{"formula": "Co(0001)/NaTaO3(010)", "xc": "ML-r²SCAN+rVV10 with HSE06 band edges", "barrier height Φ_Bn [eV]": 0.4}
{"formula": "In(101)/BaO(110)", "xc": "ML-r²SCAN+rVV10 with HSE06 band edges", "barrier height Φ_Bn [eV]": 0.4}
{"formula": "CuPd(110)/CaF2(111)", "xc": "ML-r²SCAN+rVV10 with HSE06 band edges", "barrier height Φ_Bn [eV]": 4.2}
{"formula": "Rh(001)/MgO(110)", "xc": "ML-r²SCAN+rVV10 with HSE06 band edges", "barrier height Φ_Bn [eV]": 3.4}
{"formula": "Tl(0001)/polar orthorhombic hafnia-type HfO2(100)", "xc": "ML-r²SCAN+rVV10 with HSE06 band edges", "barrier height Φ_Bn [eV]": 1.5}
{"formula": "Zr(0001)/diamond-type C(111)", "xc": "ML-r²SCAN+rVV10 with HSE06 band edges", "barrier height Φ_Bn [eV]": 4.0}
{"formula": "TiN(001) on ZrO2(−111) (baddeleyite structure)", "xc": "ML-r²SCAN+rVV10 with HSE06 band edges", "barrier height Φ_Bn [eV]": 0.9}
{"formula": "Os(0001) on PbWO4(001) (scheelite structure)", "xc": "ML-r²SCAN+rVV10 with HSE06 band edges", "barrier height Φ_Bn [eV]": 1.8}
{"formula": "Pt3Sn(111)/tetragonal zirconia-type ZrO2(001)", "xc": "ML-r²SCAN+rVV10 with HSE06 band edges", "barrier height Φ_Bn [eV]": 1.6}
{"formula": "Nb(110)/Li3PO4(110)", "xc": "ML-r²SCAN+rVV10 with HSE06 band edges", "barrier height Φ_Bn [eV]": 3.6}
{"formula": "Al(001) on WO3(−101) (monoclinic tungsten trioxide structure)", "xc": "ML-r²SCAN+rVV10 with HSE06 band edges", "barrier height Φ_Bn [eV]": -0.1}
{"formula": "Na(110)/LaScO3(001)", "xc": "ML-r²SCAN+rVV10 with HSE06 band edges", "barrier height Φ_Bn [eV]": 1.5}